Compound & Space group & Method & Refractive index n \\
\hline
CaRhRuO6 & P312 & ML-hybrid DFT (HSE06) & 3.40 \\